Q: What does ML-r2SCAN give for a neutral vacancy on the Si sublattice (VSi) in PtPr3Si (Pnma, No. 62) (Si-rich growth conditions)?
A: The E_form is 2.35 eV.

Task: estimate the ML-r2SCAN result for a neutral vacancy on the Sn sublattice (VSn) in Sn2Te (Cmcm, No. 63) (Sn-rich growth conditions).
Answer: E_form 0.46 eV

Q: What does ML-r2SCAN give for a neutral vacancy on the Zn sublattice (VZn) in wolframite-type WZnO4 (Zn-rich growth conditions)?
A: The E_form is 6.98 eV.

Task: estimate the ML-r²SCAN+rVV10 result for a neutral vacancy on the Se sublattice (VSe) in Mn2Se3S (P-6m2, No. 187) (Se-rich growth conditions).
Answer: E_form 1.29 eV